Machine-learning estimates, not calculations

{"compound": "orthorhombic yttrium fluoride", "system": "interstitial N diffusion, -1 charge state", "method": "ML-estimated r2SCAN", "migration barrier [eV]": 0.93}
{"compound": "GeO2", "space_group": "P42/mnm", "system": "Sb migration by the interstitial mechanism, rutile, charge +1", "method": "ML-predicted r2SCAN", "migration barrier [eV]": 0.87}
{"compound": "BeO", "space_group": "P63mc", "system": "Ge migration by the vacancy mechanism, wurtzite, on Be's site, paired with a vacancy of Be, charge -2", "method": "ML-r2SCAN", "migration barrier [eV]": 2.24}
{"compound": "3C-silicon carbide", "system": "diffusion of the N_C-V_C complex, +3 charge state", "method": "surrogate HSE06", "migration barrier [eV]": 4.76}